These calculated values have been blurred a little, so none is exact.

Checked the approximate HSE06 pair binding energy (neutral defects, isolated defects minus complex) for Al on Ge's site next to interstitial H in rutile GeO2 (P42/mnm) and got about 4.1 eV.
We consider cubic LaCd(100) deposited on orthorhombic Sb2Se3(100) (remark: this method failed a lab check: a barrier's change between two metals on one substrate), for which the approximate r2SCAN+rVV10 with HSE06 band edges p-type Schottky barrier height is 0.1 eV.
Entry for Fm-3m MgO(100) on Pm-3m BaSnO3(100): approximate r2SCAN+rVV10 with HSE06 band edges hole barrier from MgO into BaSnO3 = 0.23 eV.
Method: approximate HSE06; property: pair binding energy ((Nb_Hf-Si_Hf)⁺ formed from Nb_Hf⁺ + Si_Hf⁰, isolated defects minus complex); structure: a complex of a Si atom occupying a Hf lattice site and a Nb atom occupying a Hf lattice site (Si_Hf–Nb_Hf) in monoclinic HfO2 (P2_1/c, #14); value: 0.36 eV.
The approximate r2SCAN functional places the three-dimensional migration energy for W hopping between interstitial positions in scandium oxide Sc2O3 (Ia-3, #206, bixbyite, 2+ charge state, unpaired electrons: 2) at about 2.57 eV.
Density functional theory with approximate r2SCAN puts the peak energy of the highest guest-atom jump for vacancy-mediated Al diffusion on the Cu sublattice in Cu at 0.42 eV.
Property: energy change on moving the impurity from bulk germanium to the interface; system: substitutional Sb on Ge or Si sites at the Ge/Si0.25Ge0.75(001) interface (0.79·10¹⁴ at./cm²) (remark: the alloy is an ordered stand-in); approximate r2SCAN value: 0.0 eV.
